Estimated by a model fitted to DFT

## Ce(111) on YF3(111) (β-YF3 structure)
surrogate r2SCAN+rVV10 results
remark: this method failed a lab check: a work of adhesion's change between two substrates
ideal work of separation: 1.1 J m-2

## WB(001) [I41/amd] covered by Rh(110) [Fm-3m]
surrogate r2SCAN+rVV10 results
ideal work of separation: 4.8 J m-2

## I4/m Hf5Te4(110) on Pm-3m AuZn(110)
surrogate r2SCAN+rVV10 results
ideal work of separation: 1.4 J m-2

## Fm-3m Co2FeAl(111) on P63/mmc Ti3AlC2(0001)
surrogate r2SCAN+rVV10 results
ideal work of separation: 4.6 J m-2

## HgCdO2(11-1) [C2/m] covered by NbSi2(10-10) [P6222]
surrogate r2SCAN+rVV10 results
remark: this method failed a lab check: work of separation
ideal work of separation: 2.7 J m-2

## Pm-3m FeCo(110) on R-3m BaGeF6(11-20)
surrogate r2SCAN+rVV10 results
remark: this method failed a lab check: work of separation
ideal work of separation: 0.6 J m-2

## CuCrO2(1-102) [R-3m] covered by MnSb(10-10) [P63/mmc]
surrogate r2SCAN+rVV10 results
remark: this method failed a lab check: work of separation
ideal work of separation: 0.8 J m-2

## ZrO2(101) [P42/nmc] covered by LiTl(111) [Pm-3m]
surrogate r2SCAN+rVV10 results
remark: this method failed a lab check: work of separation
ideal work of separation: 0.9 J m-2

## Pmmn Cu3Ge(100) on P63/mmc Tl(0001)
surrogate r2SCAN+rVV10 results
ideal work of separation: 1.4 J m-2

## W(110) [Im-3m] covered by PaN(100) [Fm-3m]
surrogate r2SCAN+rVV10 results
ideal work of separation: 3.2 J m-2

## HgIn(11-20) [R-3m] covered by ZrN(100) [Fm-3m]
surrogate r2SCAN+rVV10 results
ideal work of separation: 1.3 J m-2

## TiSb2(110) [I4/mcm] covered by Co2Si(001) [Pnma]
surrogate r2SCAN+rVV10 results
ideal work of separation: 2.9 J m-2